# ML estimates for materials that may not exist

Calculations on La₅Ga₉Mo₆As₆C₄ (P3m1) with ML-r²SCAN yield an interband contribution to ε_2 at 5 eV of 11.1.
With ML-r²SCAN, we obtain for CaYRh₂ (Amm2) a plasmonic figure of merit −ε′/ε″ at 633 nm of 0.08.
With ML-HSE06 + spin-orbit coupling, we obtain for the GeSn (3.125% Sn)/Si₀.₁₅₆₂₅Ge₀.₈₁₂₅Sn₀.₀₃₁₂₅ interface grown on Si(001) a predicted band gap of the second layer of 0.482 eV.
With ML-r²SCAN+U, we obtain for RbFeCr₂O₈ (Pnma) a frequency of the highest phonon mode of 1059 cm⁻¹.